Surrogate-model predictions

With estimated hybrid DFT (HSE06), we obtain for Fe on Hf's site next to interstitial Cr in monoclinic HfO2 (P21/c) a binding energy Eb for (Fe_Hf-Cr_i)^••• formed from Fe_Hf^× + Cr_i^••• (positive = bound) of 1.34 eV.